Estimates for ideal, clean interfaces

{"compound": "P41212 Ti5Si4(101) on Pm-3m LaSn3(100)", "method": "surrogate r2SCAN+rVV10", "work of separation per unit area [J m⁻²]": 2.4}
{"compound": "TiAl(110) grown on Hf(0001)", "method": "surrogate r2SCAN+rVV10", "work of separation per unit area [J m⁻²]": 3.8}
{"compound": "Pm-3m SrTl(111) on F-43m BeTe(110)", "method": "surrogate r2SCAN+rVV10", "remark": "this method failed a lab check: work of separation", "work of separation per unit area [J m⁻²]": 0.6}
{"compound": "ZrTe(10-10) grown on Sr2In2O5(100)", "method": "surrogate r2SCAN+rVV10", "remark": "this method failed a lab check: work of separation", "work of separation per unit area [J m⁻²]": 0.9}
{"compound": "TiSi(210) grown on CuAl2(101)", "method": "surrogate r2SCAN+rVV10", "work of separation per unit area [J m⁻²]": 2.5}
{"compound": "R-3m NaRhO2(10-14) on I41/amd HfSiO4(110)", "method": "surrogate r2SCAN+rVV10", "work of separation per unit area [J m⁻²]": 1.1}
{"compound": "TaN(10-10) [P-6m2] grown on ScAlN2(010) [wurtzite (10-10)]", "method": "surrogate r2SCAN+rVV10", "remark": "this method failed a lab check: work of separation", "work of separation per unit area [J m⁻²]": 2.4}
{"compound": "ScPt(110) grown on ThN(110)", "method": "surrogate r2SCAN+rVV10", "work of separation per unit area [J m⁻²]": 2.3}